Estimates for ideal, clean interfaces

We ran surrogate r2SCAN+rVV10 on I4/mmm Bi2O2Se(112) on F-43m ZnSe(110) and found that its W_sep is 0.5 J m-2.

We ran surrogate r2SCAN+rVV10 on a Pm-3n W(111)/Im-3m Cr(111) junction and found that its W_sep is 5.5 J m-2.

When a R-3m B6O(10-11)/Cmce Bi2TeO6(110) junction is calculated with surrogate r2SCAN+rVV10, the W_sep is 3 J m-2.

When Fm-3m Rh(111) on Pnma BaCu2S2(101) is calculated with surrogate r2SCAN+rVV10 (remark: this method failed a lab check: work of separation), the W_sep is 2.1 J m-2.

When a Cmmm BiTi8O7(010)/R-3m Ca2AsI(0001) junction is calculated with surrogate r2SCAN+rVV10 (remark: this method failed a lab check: work of separation), the W_sep is 0.4 J m-2.

We ran surrogate r2SCAN+rVV10 on P4/mmm TaRu(101) on Pbcn V2C(010) and found that its W_sep is 4.7 J m-2.

We ran surrogate r2SCAN+rVV10 on W(110) on ZrSi(210) (FeB structure) (remark: this method has passed no lab check, and failed one on pairs that react) and found that its W_sep is 4.1 J m-2.

When an Im-3m Cr(100)/Fm-3m TaN(100) junction is calculated with surrogate r2SCAN+rVV10, the W_sep is 2 J m-2.

We ran surrogate r2SCAN+rVV10 on Mg(0001) on ZrN(001) (remark: this method has passed no lab check, and failed one on pairs that react) and found that its W_sep is 1.3 J m-2.

We ran surrogate r2SCAN+rVV10 on a P21/c Pt5Se4(001)/F-43m BP(100) junction (remark: this method failed a lab check: work of separation) and found that its W_sep is 2.1 J m-2.

When a Fm-3m Au(111)/P63/mmc Nb4AlC3(0001) junction is calculated with surrogate r2SCAN+rVV10, the W_sep is 3.5 J m-2.

We ran surrogate r2SCAN+rVV10 on a P63/mmc ZrNi3(0001)/Fm-3m LaH2(111) junction and found that its W_sep is 2.2 J m-2.

We ran surrogate r2SCAN+rVV10 on a R-3c LaAlO3(10-14)/Cmcm TlI(010) junction and found that its W_sep is 0.5 J m-2.

We ran surrogate r2SCAN+rVV10 on a P63/mmc Lu(10-11)/P63/mmc MoTe2(0001) junction (remark: this method failed a lab check: work of separation) and found that its W_sep is 1.7 J m-2.

When an I4/mmm WSi2(101)/I4/mmm VNi3(112) junction is calculated with surrogate r2SCAN+rVV10, the W_sep is 4.8 J m-2.

When P21/c MoO2(010) on Fm-3m Li2O(111) is calculated with surrogate r2SCAN+rVV10 (remark: this method failed a lab check: work of separation), the W_sep is 0.6 J m-2.

We ran surrogate r2SCAN+rVV10 on Pbcm PbO(100) on P21/c ZrO2(110) and found that its W_sep is 0.7 J m-2.

When Hf(0001) on CaO(110) is calculated with surrogate r2SCAN+rVV10 (remark: this method failed a lab check: a work of adhesion's change between two substrates), the W_sep is 2.1 J m-2.

When R-3m CuAlO2(01-12) on P21/c TlAsS2(001) is calculated with surrogate r2SCAN+rVV10, the W_sep is 0.5 J m-2.

When a P-3m1 HfTe2(0001)/Fm-3m ZrB12(111) junction is calculated with surrogate r2SCAN+rVV10, the W_sep is 0.5 J m-2.

We ran surrogate r2SCAN+rVV10 on Al(111) on MoB(110) (remark: this method has passed no lab check, and failed one on pairs that react) and found that its W_sep is 3 J m-2.

When Fm-3m Pt(111) on P-3m1 Rb2PtC2(10-10) is calculated with surrogate r2SCAN+rVV10 (remark: this method failed a lab check: work of separation), the W_sep is 0.8 J m-2.

We ran surrogate r2SCAN+rVV10 on Pm-3m TiRu(110) on Pm-3m YMg(111) and found that its W_sep is 2.7 J m-2.

When a Fm-3m Pt(110)/Ia-3 Pr2O3(110) junction is calculated with surrogate r2SCAN+rVV10 (remark: this method failed a lab check: work of separation), the W_sep is 2.3 J m-2.

When a R-3m NaTmS2(0001)/P63/mmc TlInS2(0001) junction is calculated with surrogate r2SCAN+rVV10, the W_sep is 0.9 J m-2.

We ran surrogate r2SCAN+rVV10 on a Pm-3m LaAlO3(100)/Pca21 CoAsS(010) junction and found that its W_sep is 1.2 J m-2.

We ran surrogate r2SCAN+rVV10 on a Pm-3n Mo3Ge(100)/I41/amd WB(001) junction and found that its W_sep is 4 J m-2.

We ran surrogate r2SCAN+rVV10 on a P63/mmc V2GaC(0001)/Pm-3m Ni3Ge(110) junction and found that its W_sep is 5.2 J m-2.

When a R-3m CuGaO2(01-12)/Pmn21 Cu2ZnSiS4(010) junction is calculated with surrogate r2SCAN+rVV10, the W_sep is 0.7 J m-2.

When Pnma Ni3B(001) on I4/mcm BaTe2(112) is calculated with surrogate r2SCAN+rVV10 (remark: this method failed a lab check: work of separation), the W_sep is 2 J m-2.

We ran surrogate r2SCAN+rVV10 on a Fm-3m AcH2(111)/C2/m Ni3Sn4(001) junction and found that its W_sep is 1.6 J m-2.

When an I41/amd Mo2N(101)/P-3m1 Ho2O2Se(0001) junction is calculated with surrogate r2SCAN+rVV10 (remark: this method failed a lab check: work of separation), the W_sep is 2.2 J m-2.